Estimates, from a fitted model

# ML-estimated elastic constant C44 [GPa]; ML-estimated average volume per atom [Å³]; ML-estimated formation enthalpy [eV/atom]; ML-estimated thermal conductivity κ [W/(m K)]
HfV₁.₇₅Au₀.₂₅ [No. 227]: 49 16.92 -0.12 9
Fe₁.₇₅Pt₂.₂₅: 110 14.05 -0.22 37
Fe₃.₂₉Ge₀.₇₁: 65 11.98 -0.08 20
Ag₀.₉₇Au₀.₀₃: 46 17.07 0.00 360
Tl₃SbSe₃: 9 29.5 -0.35 0.32
Li₂Al₃SiFe₃F₂₁: 39 11.38 -3.27 2.1
NdSb₉Cl₄O₁₆: 22 17.35 -1.66 1.6
Rb2SBr6: 9 31.7 -0.95 0.65
Rh₃Ga: 120 13.86 -0.36 20
PbFe₂S₄: 20 21.1 -0.51 2.4
Fe₂.₉₂₅Ca₀.₀₈₁Mn₀.₀₆₅₆Cu₀.₀₀₃₅Al₁.₉Ge₃O₁₂: 90 10.10 -2.24 4.0
Ta3.29Sb0.71: 75 18.54 -0.15 9
Mn3Al2(GeO4)3: 90 10.37 -2.44 3.9
W₂TiO₈: 29 16.56 -2.46 3.7
Y₀.₂Sc₀.₈N₀.₉₄: 160 11.94 -2.10 10
Ni3.04Al0.44Fe0.44Ta0.08: 130 11.35 -0.27 29